Estimates only: a machine-learned model predicted what each named method would give, and no value below is a calculation or measurement. Some random noise has been added.

At the surrogate HSE06 level, the pair binding energy (neutral charge states, negative if unbound) for the first-neighbour pair formed by one Cl atom in an interstitial position and Ga occupying one Si site in silicon is 0.79 eV.
Result for SiGe containing a single Zn atom replacing Ge and a single Zn atom replacing Ge as nearest neighbours, surrogate HSE06 level, pair binding energy (energy of the isolated neutral defects minus that of the neutral pair): 0.92 eV.
Surrogate HSE06 sequential binding energy (energy with which the preformed neutral cluster holds one further neutral interstitial) for an extra Cu atom between lattice sites bound to the N2V cluster in Ge (Fd-3m): about 2.9 eV.
In surrogate HSE06, the binding energy associated with Mg substituting for Si in the first coordination shell of C at a site normally held by Ge in SiGe, ordered as zinc blende (the real alloy is random) (remark: all defects neutral) is about 1.24 eV.
For a single Li interstitial as a nearest neighbour of Nb at a site normally held by Ge in SiGe, the neutral binding energy (referenced to the two isolated neutral defects, positive if pairing is favoured) expected from surrogate HSE06 is about 0.5 eV.
What does surrogate HSE06 give for the pair binding strength (energy by which the neutral pair lies below its separate neutral constituents) of the Pt interstitial immediately neighbouring O substituting for Si in SiGe, ordered as zinc blende (the real alloy is random)? 1.6 eV.
